Surrogate-model predictions for real and hypothetical materials (not first-principles results)

Calculations on P21/m ZrS3(001) on R-3m Ba2NF(10-14) with ML-r2SCAN+rVV10 with HSE06 band edges yield a VBO (ZrS3 − Ba2NF) of -1.05 eV. With ML-r2SCAN+rVV10 with HSE06 band edges, we obtain for tetragonal Ba2CaWO6(101) grown on tetragonal AgInS2(110) a VBO (Ba2CaWO6 − AgInS2) of -1.04 eV. Calculations on tetragonal SrMoO4(101) grown on orthorhombic LaGaO3(110) with ML-r2SCAN+rVV10 with HSE06 band edges yield a VBO (SrMoO4 − LaGaO3) of -0.86 eV. Calculations on F-43m BN(110) on Cmc21 Ge2ON2(110) with ML-r2SCAN+rVV10 with HSE06 band edges yield a VBO (BN − Ge2ON2) of 0.53 eV. Calculations on tetragonal AgInS2(110) grown on trirutile MgSb2O6(001), fit 2 with ML-r2SCAN+rVV10 with HSE06 band edges yield a VBO (AgInS2 − MgSb2O6) of 1.67 eV. Calculations on I-42d CuAlTe2(001) on Pm-3m BaSnO3(100) with ML-r2SCAN+rVV10 with HSE06 band edges yield a VBO (CuAlTe2 − BaSnO3) of 0.97 eV. With ML-r2SCAN+rVV10 with HSE06 band edges, we obtain for monoclinic ScAl3N4(010) [wurtzite (11-20)] grown on orthorhombic SrZnO2(001) a VBO (ScAl3N4 − SrZnO2) of 0.60 eV. With ML-r2SCAN+rVV10 with HSE06 band edges, we obtain for Pnnm RuSb2(010) on R-3m GeSb2Te4(0001) a VBO (RuSb2 − GeSb2Te4) of -0.45 eV.